Predictions of a model fitted to DFT for real and hypothetical materials (not simulated directly)

We ran ML-r2SCAN+rVV10 on MgSb4Te4 (space group R3m) and found that its electron effective mass is 0.249 m_e.
When Sc2In4WO12 (space group R-3) is calculated with ML-HSE06, the electronic permittivity is 4.45.
We ran ML-BEEF-vdW, on RPBE's structures on a (3 1 1) slab of fcc Cu and found that its adsorption energy of COOH by BEEF-vdW is -0.44 eV.
We ran ML-r2SCAN on amorphous As63Sc37 oxide (remark: a learned potential made the glass) and found that its formation energy is -2.47 eV/atom.